amorphous Si69In25Sr6 oxide | ML-r2SCAN+rVV10 (remark: a learned potential made the glass) | E-modulus 69 GPa
Li₂ZnGeO₄ in Pc | ML-r2SCAN meta-GGA | ΔEf -2.04 eV/atom
NbAs16 in Cmcm, neutral Nb vacancy, Nb-rich | ML-r2SCAN meta-GGA | formation energy 2.98 eV
iron potassium antimonide (FeKSb) in P4/mbm | ML-r2SCAN meta-GGA | bulk elastic modulus 26.4 GPa